Machine-learning estimates for real and hypothetical materials.

Task: estimate the ML-r²SCAN result for amorphous Zr34Sb25Al22Ti19 oxide (remark: a learned potential made the glass).
Answer: static relative permittivity 17.3

Q: What does ML-r²SCAN give for amorphous La82Mg11Nb7 oxynitride with 6% N (remark: a learned potential made the glass)?
A: The static relative permittivity is 26.2.

Task: estimate the ML-r²SCAN result for a-Zr59Se41 (remark: a learned potential made the glass).
Answer: static relative permittivity 19.1

Task: estimate the ML-r²SCAN result for amorphous 61.3SiO2·17.2P2O5·16CaO·5.5La2O3 (remark: a learned potential made the glass).
Answer: static relative permittivity 6.31

Task: estimate the ML-r²SCAN result for amorphous 47.6SnO2·33.3ZrO2·14.3In2O3·4.8Ga2O3 (remark: a learned potential made the glass).
Answer: static relative permittivity 16.7

Q: What does ML-r²SCAN give for amorphous 87SnO2·10GeO2·3ZnO (remark: a learned potential made the glass)?
A: The static relative permittivity is 14.3.

Task: estimate the ML-r²SCAN result for amorphous 62ZrO2·38ZnO (remark: a learned potential made the glass).
Answer: static relative permittivity 21.1

Task: estimate the ML-r²SCAN result for amorphous 35.1Al2O3·17.6Ga2O3·26SnO2·21.4HfO2 (remark: a learned potential made the glass).
Answer: static relative permittivity 11.8